{"compound": "PtS2 monolayer supported on Cr(100)", "method": "ML-r2SCAN+rVV10 with HSE06 band edges", "remark": "this method failed a lab check", "n-type Schottky barrier height [eV]": 1.89}
{"compound": "La2Pd5", "space_group": "Cmcm", "method": "ML-r²SCAN", "bulk modulus [GPa]": 105}
{"compound": "CaPt2Al2", "space_group": "P4/nmm", "system": "(101) surface", "method": "ML-r²SCAN", "work function [eV]": 3.26}
{"compound": "NbZn2Ga", "space_group": "P4/mmm", "method": "ML-r²SCAN", "ΔHf [eV/atom]": -0.30}
{"compound": "GeInSr2", "space_group": "Amm2", "method": "ML-r2SCAN, from the Fermi surface", "average unscreened plasma frequency [eV]": 2.23}
{"compound": "SrTiO3 (strontium titanate)", "space_group": "P-4b2", "system": "(1 0 0)-oriented surface", "method": "an ML model of the study of adsorption in HSE06+D4 (starting from r2SCAN's structures)", "OH adsorption energy (HSE06+D4) [eV]": 1.08}
{"compound": "MnInCrS4", "space_group": "Imma", "system": "(011) surface", "method": "ML-RPBE", "RPBE-calculated adsorption energy E_ads for CO [eV]": -0.40}
{"compound": "RbPu2F7", "space_group": "Cmmm", "method": "ML-r²SCAN", "average electron effective mass [m_0]": 19.2}